Surrogate-model predictions

## Pt<sub>3</sub>Si(10-1) covered by WC(11-20)
estimated r2SCAN+rVV10 results
work of separation: 3.82 J/m²

## MgRh<sub>2</sub>O<sub>4</sub>(110) covered by rhombohedral GeTe(11-20)
estimated r2SCAN+rVV10 results
work of separation: 1.86 J/m²

## LiBr(110) covered by RuTe<sub>2</sub>(100)
estimated r2SCAN+rVV10 results
work of separation: 0.31 J/m²

## FeNi<sub>3</sub>(100) covered by NiSi(011)
estimated r2SCAN+rVV10 results
work of separation: 3.87 J/m²